# Learned estimates of DFT results for materials that may not exist

When B6 Li2 O11 Zn1 [C2/c] (temp. 300 K) is calculated with ML-DFT (r2SCAN), the tunnelling percent of conductivity is 33.2. We ran ML-DFT (r2SCAN) on O8 V3 Zn1 [Iba2] (temp. 300 K) and found that its tunnelling percent of conductivity is 30.6.